Learned estimates of DFT results (not first-principles results).

ML-r²SCAN run on H₇Mg₃Mn [P6₃/mmc] finished: bulk modulus = 67 GPa